amorphous boron aluminum zirconium oxide (B₀.₅₄Al₀.₃₁Zr₀.₁₅O₁.₅₇₅) by ML-r2SCAN+rVV10 (remark: a learned potential made the glass) -> formation energy per atom -2.9 eV per atom